Rough figures, taken from calculations and perturbed at random

1. garnet Y3Al5O12, P on interstitial sites with charge -1: approximate HSE06 (remark: In r2SCAN a form with the displaced host atom further from the guest, or the host further rearranged, lies up to 0.3 eV below the lowest compact form) diffusion barrier (in all three dimensions) 1.17 eV
2. Si2N2O (Cmc21), Na(i) carrying total charge +1, orthorhombic: approximate r2SCAN activation energy for migration (along [0 0 1]) 0.2 eV
3. AlN, C_N + V_N complex with charge 0, wurtzite: approximate HSE06 migration barrier (within the (0 0 1) plane) 4.91 eV
4. ZnO (P63mc), interstitial Sb diffusion, wurtzite, charge +3: approximate HSE06 (remark: In r2SCAN a form with the displaced host atom further from the guest, or the host further rearranged, lies up to 0.3 eV below the lowest compact form) migration energy (within the (0 0 1) plane) 0.81 eV
5. Ga2O3 (C2/m), S migration by the interstitial mechanism, β-phase, charge +2: approximate HSE06 migration energy (along [0 1 0]) 0.82 eV
6. InP, +2 state of the interstitial Ge atom, zinc-blende: approximate r2SCAN migration enthalpy (in all three dimensions) 1.27 eV
7. GaN (P63mc), Sn hopping via vacancies, wurtzite, on Ga's site, paired with a vacancy of Ga, charge -2: approximate HSE06 migration energy (within the (0 0 1) plane) 1.87 eV
8. GaAs (F-43m), interstitial Hf diffusion, zinc-blende, charge +2, unpaired electrons: 2: approximate r2SCAN (remark: The search reached its limit of time before it had tried every likely hop, so a lower path is likelier than usual; If the spin changes on the way, to 0 unpaired electrons, the barrier in r2SCAN could be as low as 0.98 eV; If the spin changes on the way, to 0 unpaired electrons, the barrier in HSE06 could be as low as 1.01 eV) migration barrier (in all three dimensions) 2.24 eV
9. rock-salt MgO, N substituting O and migrating via a O vacancy in the +1 charge state: approximate r2SCAN kinetic barrier to long-range diffusion (in all three dimensions) 3.33 eV
10. cuprite Cu2O, Sn in interstitial configuration [+2]: approximate HSE06 energy barrier for diffusion (excluding formation) (in all three dimensions) 0.3 eV
11. C (Fd-3m), B_C bound to a nearest-neighbour C vacancy with charge -2, diamond-cubic, unpaired electrons: 1: approximate r2SCAN activation energy for migration (in all three dimensions) 3.2 eV
12. zinc-blende AlAs, O interstitial in the 0 charge state: approximate HSE06 (remark: The program warned of excitonic_instability at the lowest form or on the highest hop, so an electronic state may not be the lowest) hopping barrier for long-range diffusion (in all three dimensions) 1.71 eV